Machine-learning estimates for possibly hypothetical materials

Within ML-r²SCAN, quasi-harmonic to first order, Nb3PbSb2 [P63/mmc] is found to have an α_V/3 at 300 K (r2SCAN) of 9.0 10⁻⁶/K.

orthorhombic Cr6Fe7Os7C4 [Pmmm, #47] was studied in ML-r²SCAN, where its average linear thermal expansivity at T = 300 K equals 7.5 10⁻⁶/K.

Within ML-r²SCAN, quasi-harmonic to first order, LuAl3O6 [I41md] is found to have an α_V/3 at 300 K (r2SCAN) of 5.7 10⁻⁶/K.

Within ML-r²SCAN, quasi-harmonic to first order, monoclinic Ru5NbO12 [C2/m, #12] is found to have an α_V/3 at 300 K (r2SCAN) of 4.4 10⁻⁶/K.

Within ML-r²SCAN+rVV10, ZnIn3S4 [R-3m] is found to have an average linear thermal expansivity at T = 300 K of 13.3 10⁻⁶/K.

Sc4TaV3Ir8Sb8 [P-4] was studied in ML-r²SCAN, quasi-harmonic to first order, where its α_V/3 at 300 K (r2SCAN) equals 7.0 10⁻⁶/K.

monoclinic Sc2Ti3Ir [P2/m, #10] was studied in ML-r²SCAN, quasi-harmonic to first order, where its α_V/3 at 300 K (r2SCAN) equals 8.6 10⁻⁶/K.

Within ML-r²SCAN+U, Pd3WO6 [R-3] is found to have an average linear thermal expansivity at T = 300 K of 5.4 10⁻⁶/K.